ML-r²SCAN+rVV10 with HSE06 band edges predicts that Pmmn Cu3Al(001) on R-3m Ba2NF(0001) (remark: this method failed a lab check) has a Schottky barrier height for electrons of 1.4 eV. ML-r²SCAN+rVV10 with HSE06 band edges predicts that a Nb3B2(100) (P4/mbm)/GaN(11-20) (P63mc) stack, coincidence cell 2 (remark: this method failed a lab check) has a Schottky barrier height for electrons of 0.9 eV.